Estimates, from a fitted model

# ML-estimated relative permittivity; ML-estimated enthalpy of formation [eV/at.]; ML-estimated band gap E_g [electron-volts]
Ba4Li2O21Si8: 8.0, -3.2, 6.86
GeBr3.6I0.4: 4.82, -0.67, 3.40
Al3B3Na7O14Yb: 8.6, -2.8, 3.93
B9Hg2O25V2Y3: 9.5, -2.7, 3.22
Cd4NdLa3O10 [Cm]: 24.0, -2.6, 3.42
Fe0.8Bi4.2S7: 52, -0.35, 0.66
Cl2Ge: 17.3, -0.9, 4.09
Cu2F9RbSr2: 7.2, -3.1, 4.08
Sr2In0.6Y0.4SbMo0.02O6.06: 17.5, -2.7, 4.13
CuGd2S4: 17.1, -1.8, 1.58
CuS2O5: 5.3, -1.2, 2.93
O16Sb6Se2Zn: 11.9, -1.4, 3.24
Br2O6Zn: 7.1, -0.36, 4.87
Nd2CrO6: 14.8, -3.0, 2.35
Ba2Tb0.15Dy0.85NbCe0.018O6.04: 41.1, -3.4, 3.76
Ba2PrTaO6: 40.3, -3.4, 4.28
Sr3CaNb2O9: 32.8, -3.2, 3.88
MnO6Sc2Ti: 24.6, -3.3, 2.29
O4Sr2Zr: 26.5, -3.5, 5.24
Sr2Mn2Si4PbS13: 13.1, -1.2, 2.53
Ba4Nb2O9: 15.6, -3.2, 4.50
CsNdO7Ta2: 46.1, -3.2, 3.86
CoMgS2: 13.4, -1.0, 1.42
ZnSiTeO6 [P312]: 10.8, -1.9, 4.49
Fe2O9Si2Sn2: 10.4, -2.2, 2.61
La12O20Si: 21.1, -3.7, 5.46
Ga2O5Zr [Cmcm, no. 63]: 14.8, -2.8, 4.84
Cd3Si4O11: 9.5, -2.5, 4.85
CeNbO6Ti: 38.4, -3.4, 2.31
BaMnO2 [Fm-3m, no. 225]: 16.7, -2.5, 2.53
Be0.42Mg0.58O: 9.1, -3.1, 8.26
BaEuNbO5: 29.4, -3.3, 3.63